Compound, Symmetry, Theory, m* (hole polaron) [m_0]
Ba5Te4Se, Immm, ML-r2SCAN+rVV10 and r2SCAN, 0.88